# Properties predicted by machine learning for known or invented materials (not simulated directly)

When amorphous S77W23 oxide is calculated with ML-r2SCAN with HSE06's shift (remark: a learned potential made the glass; this method failed a lab check), the predicted Tauc gap is 4.17 eV.